Surrogate-model predictions

| formula | space group | case | functional | remark | result |
|---|---|---|---|---|---|
| baddeleyite (ZrO2) | - | single P atom replacing Zr directly beside the Ag_Zr substitutional defect | ML-predicted HSE06 | shallow levels aren't counted | +1/0 level, VBM-referenced 0.78 eV |
| orthorhombic Si2N2O | - | complex of the Si monovacancy and Ba occupying one Si site at nearest-neighbour separation | ML-HSE06 | shallow levels aren't counted | energy of the -3/-4 transition above the valence band top 4.29 eV |
| α-quartz SiO2 | - | N_i interstitial beside a V_Si vacancy | ML-predicted HSE06 | shallow levels aren't counted | thermodynamic 0/-1 level above the valence band 3.15 eV |
| C-type Y2O3 | - | nearest-neighbour configuration of one F atom in place of a host O atom and the Fe_Y substitutional defect | surrogate HSE06 | shallow levels aren't counted | ε(+1/0) above the valence band maximum 2.68 eV |
| zinc-blende AlAs | F-43m | Hf on Al's site next to Sc on Al's site | surrogate HSE06 | shallow levels aren't counted | +1/0 ionization level above the VBM 1.91 eV |
| wurtzite GaN | P63mc | nearest-neighbour pair of substitutional Si on the Ga site and the Fe_i defect | surrogate HSE06 | shallow levels aren't counted | transition level for +2/+1 relative to the VBM 2.13 eV |
| HfZrO4 | Pc | Li substituting for Hf next to Zn replacing a Zr atom, an ordered alloy | surrogate HSE06 | shallow levels aren't counted | (-1/-2) level measured from the valence band maximum 1.5 eV |
| CaF2 | Fm-3m | Hf on the Ca sublattice adjacent to O occupying one F site | surrogate HSE06 | shallow levels aren't counted | (+1/0) level measured from the valence band maximum 8.13 eV |
| silicon | - | substitutional Au on the Si sublattice next to interstitial Co | ML-HSE06 | shallow levels aren't counted | +1/0 ionization level above the VBM 0.3 eV |
| hafnon, HfSiO4 | - | nearest-neighbor pair of W substituting for Si and B in place of one Hf atom | surrogate HSE06 | shallow levels aren't counted | -1/-2 charge-state transition energy above the VBM 5.97 eV |
| β-Si3N4 | - | Sn-on-Si substitution paired with C on the N sublattice at nearest-neighbour distance | surrogate HSE06 | shallow levels aren't counted | -1/-3 level, VBM-referenced 4.9 eV |
| zircon, ZrSiO4 | - | Sc occupying one Si site paired with a single Ag atom replacing Si at nearest-neighbour distance | estimated HSE06 | shallow levels aren't counted | -3/-4 thermodynamic level (from VBM) 3.24 eV |